# Learned estimates of DFT results (not calculations)

When Fm-3m Ag(110) on top of Pm-3m SrTiO3(100) is calculated with ML-r²SCAN+rVV10 (remark: this method failed a lab check), the work of separation is 0.99 J m-2.
When Fd-3m LiGa(111) on top of P-4m2 AlGaAs2(001) [zincblende (100)] is calculated with ML-r²SCAN+rVV10 (remark: this method failed a lab check), the work of separation is 1.13 J m-2.
We ran ML-r²SCAN+rVV10 on Pm-3n W(111) on top of I-42d CuPN2(110), coincidence cell 4 (remark: this method failed a lab check) and found that its work of separation is 4.05 J m-2.
When F-43m ZnSe(110) on top of P4/nmm LaOF(100) is calculated with ML-r²SCAN+rVV10 (remark: this method failed a lab check), the work of separation is 1.15 J m-2.
We ran ML-r²SCAN+rVV10 on Pm-3m TaIr3(110) on top of Pm-3m SrTiO3(100), coincidence cell 4 (remark: this method failed a lab check) and found that its work of separation is 2.72 J m-2.
We ran ML-r²SCAN+rVV10 on R-3m KErS2(10-11) on top of R-3m RbLaO2(0001) (remark: this method failed a lab check) and found that its work of separation is 0.41 J m-2.
We ran ML-r²SCAN+rVV10 on P6/mmm YB2(11-20) on P63mc PbI2(0001) [4H polytype] (remark: this method failed a lab check) and found that its work of separation is 0.59 J m-2.
When P4/nmm CaHI(001) on top of P63/m Ca5P3O12F(10-11) is calculated with ML-r²SCAN+rVV10 (remark: this method failed a lab check), the work of separation is 0.25 J m-2.
We ran ML-r²SCAN+rVV10 on I41/amd TaBO4(110) on Pnma Ca2Sn(001), fit 3 (remark: this method failed a lab check) and found that its work of separation is 1.29 J m-2.
We ran ML-r²SCAN+rVV10 on Fm-3m KBr(100) on Pnma Tl2BeF4(001) (remark: this method failed a lab check) and found that its work of separation is 0.33 J m-2.
We ran ML-r²SCAN+rVV10 on Pnma LaCrO3(100) on top of Ibam SiSe2(100), coincidence cell 2 (remark: this method failed a lab check) and found that its work of separation is 0.37 J m-2.
When Fm-3m AgCl(100) on top of F-43m CdSe(100) is calculated with ML-r²SCAN+rVV10 (remark: this method failed a lab check), the work of separation is 0.69 J m-2.
When F-43m ScPtSb(100) on top of Fm-3m BaTe(100) is calculated with ML-r²SCAN+rVV10 (remark: this method failed a lab check), the work of separation is 0.94 J m-2.
When P63/mmc Ti3SiC2(0001) on top of I4122 CdAs2(110) is calculated with ML-r²SCAN+rVV10 (remark: this method failed a lab check), the work of separation is 3.30 J m-2.
When Fm-3m AgBr(110) on top of Cmcm YBO3(100) is calculated with ML-r²SCAN+rVV10 (remark: this method failed a lab check), the work of separation is 1.00 J m-2.
When I-42d CuAlTe2(001) on top of I-4 ZnIn2Te4(001), coincidence cell 3 is calculated with ML-r²SCAN+rVV10 (remark: this method failed a lab check), the work of separation is 0.55 J m-2.